# Output of a DFT surrogate for possibly hypothetical materials (not calculations)

tantalum nickel carbide (Ta₅Ni₂C₅) (#139)
functional: ML-r2SCAN
bulk modulus: 293 GPa

ordered FeSb₀.₂₅P₀.₇₅(100) slab (#7)
functional: an ML model of the study of adsorption in HSE06+D4 (starting from r2SCAN's structures)
adsorption energy of S by HSE06+D4: -1.07 eV

P4/mmm Ba2Nb5O9(001) on Fm-3m Cu(100), fit 4
functional: ML-r2SCAN+rVV10
remark: this method failed a lab check
work of separation: 1.42 J/m²

Cu(001)/Si₃N₄(101̄0) (α-silicon nitride structure)
functional: ML-r2SCAN+rVV10
remark: this method failed a lab check
work of separation: 2.06 J/m²